ML estimates for possibly hypothetical materials (not calculations):

Fm-3m Cs2TeBr6(111) on P-43m Cu3TaSe4(100); ML-r2SCAN+rVV10 with HSE06 band edges; valence band offset ΔEv (positive if lower in Cu₃TaSe₄) -1.35 eV
wolframite-type ZnWO₄(110)/tetragonal Pb₂ZrTiO₆(110) [perovskite (100)], fit 3; ML-r2SCAN+rVV10 with HSE06 band edges; valence band offset ΔEv (positive if lower in Pb₂ZrTiO₆) -1.65 eV
cubic Mg₂Sn(111)/ferroelectric orthorhombic HfO₂(110); ML-r2SCAN+rVV10 with HSE06 band edges; valence band offset ΔEv (positive if lower in HfO₂) 4.83 eV
cubic LaAlO₃(110)/cubic Cs₂PtCl₆(100); ML-r2SCAN+rVV10 with HSE06 band edges; valence band offset ΔEv (positive if lower in Cs₂PtCl₆) 0.12 eV
cubic AlP(110)/tetragonal AgYTe₂(100), fit 2; ML-r2SCAN+rVV10 with HSE06 band edges; valence band offset ΔEv (positive if lower in AgYTe₂) -0.94 eV
hexagonal Li₃P(0001)/HfO₂(010) (Pbca); ML-r2SCAN+rVV10 with HSE06 band edges; valence band offset ΔEv (positive if lower in HfO₂) 3.73 eV
hexagonal GaN(10-10)/monoclinic TaON(11-1); ML-r2SCAN+rVV10 with HSE06 band edges; valence band offset ΔEv (positive if lower in TaON) 0.53 eV
Amm2 BaTiO3(010) on F-43m GaSb(110), fit 2; ML-r2SCAN+rVV10 with HSE06 band edges; valence band offset ΔEv (positive if lower in GaSb) -3.50 eV